Predictions of a model fitted to DFT for materials that may not exist

Formula & Symmetry & Functional & Result \\
\hline
In-V-Co compound InVCo & Amm2 & ML-r2SCAN & minimum reflectance of the dip 53.3 % \\
Br4Cl3F9 & P-1 & ML-r2SCAN+rVV10 & crystal binding energy relative to isolated atoms 1.99 eV/atom \\
titanium thallium indium chloride TiTl3InCl10 & Cmc2_1 & ML-r2SCAN+rVV10 & estimated lowest direct bandgap including spin-orbit interaction 1.96 eV \\
palladium gallium germanide Pd6Ga5Ge & Cmmm & ML-r2SCAN & largest principal value of ω_p 6.68 eV \\
Ta-Co compound TaCo5 & C2/m & ML-r2SCAN & Fermi-level DOS including spin-orbit effects 0.80 per eV per atom \\
Sr4SnAs4 & P-1 & ML-r2SCAN shifted to the HSE06 gap & absorption threshold for vertical transitions at α = 1 μm⁻¹ 1.38 eV \\
titanium scandium carbide Ti3ScC4 & Cmmm & ML-r2SCAN & lightness (L*) 72.6 \\
Sc-Nb-Mn compound ScNb2Mn3 & P4/mmm & ML-r2SCAN & elastic constant C33 135 GPa \\
La2VIr3Ge4 & P-4m2 & ML-r2SCAN & unscreened free-electron (Drude) plasma energy 3.20 eV \\
Nb-Tc-Co compound NbTcCo & P6_3/m & ML-r2SCAN & reflectivity (633 nm) 62.8 % \\
Ba-Ca-Zr compound Ba3Ca12Zr & P4/mmm & ML-r2SCAN & plasmonic figure of merit −ε′/ε″ at 633 nm 1.12 \\
TiSe4As2P2 & R-3m & ML-r2SCAN+rVV10 & crystal binding energy relative to isolated atoms 3.53 eV/atom \\